Learned estimates of DFT results for real and hypothetical materials (not calculations).

ML-HSE06 + spin-orbit coupling predicts that the InP–Hg0.4375Zn0.5625Se0.8125Te0.1875 heterointerface, coherently strained to (001)-oriented Zn0.375Mg0.625Se (remark: this method failed a lab check) has a valence band step from Hg0.4375Zn0.5625Se0.8125Te0.1875 to InP of -0.2 eV.

ML-HSE06 + spin-orbit coupling predicts that the Si0.25Ge0.71875Sn0.03125–GaPSb (Sb content 50%) heterointerface, coherently strained to (001)-oriented Si (remark: this method failed a lab check) has a valence band step from GaP0.5Sb0.5 to Si0.25Ge0.71875Sn0.03125 of 0.0 eV.

ML-HSE06 + spin-orbit coupling gives the GaAs–CdMgS (Cd content 18.75%) heterointerface, coherently strained to (001)-oriented GaAs (remark: this method failed a lab check) a valence band step from Cd0.1875Mg0.8125S to GaAs of 2.3 eV.

ML-HSE06 + spin-orbit coupling predicts that the GaAsSb (Sb content 50%)–In0.75Ga0.25As0.5625P0.4375 heterointerface, coherently strained to (001)-oriented GaAs0.375P0.625 (remark: this method failed a lab check) has a valence band step from In0.75Ga0.25As0.5625P0.4375 to GaAs0.5Sb0.5 of 0.6 eV.